1. body-centered tetragonal indium, dilute Sn dopant: ML-r2SCAN solution energy relative to the elemental solute 0.4 eV
2. Ti3Co2Si3(010) surface (Imm2): ML-r2SCAN E_surf 2.2 J m-2
3. As2O5(100) [P212121] on a CoS2(101) [Pnnm] substrate: ML-r2SCAN+rVV10 (remark: this method failed a lab check) work of interfacial separation 0.9 J m-2
4. Mg26ZnS27 (P31m): ML-r2SCAN shear modulus 23 GPa
5. BiAlxSc1−xO3 (x = 0.75)–PbTiO3 heterointerface (substrate: NdGaO3(001)): an ML model of a dielectric-dependent hybrid + SOC (remark: this method failed a lab check) valence-band offset (BiAl0.75Sc0.25O3 minus PbTiO3) -0.4 eV
6. LaBi(100) [Fm-3m] on a TbN(100) [Fm-3m] substrate, coincidence cell 2: ML-r2SCAN+rVV10 (remark: this method failed a lab check) work of interfacial separation 0.7 J m-2
7. Ta(110) on PbF2(110) (fluorite structure): ML-r2SCAN+rVV10 (remark: this method failed a lab check) work of separation (WoS) 1.8 J m-2
8. InGaP2(110) with an YS overlayer: ML-r2SCAN with HSE06 band edges (remark: this method failed a lab check) electron Schottky barrier 0.9 eV